TiSc<sub>3</sub>O<sub>6</sub> [P1] by ML-DFT-HSE06 → optical permittivity ε<sub>opt</sub> 4.32
MgFe2O4 [P21/m], (12-2) surface by ML-DFT-r2SCAN → ionization energy 5.32 eV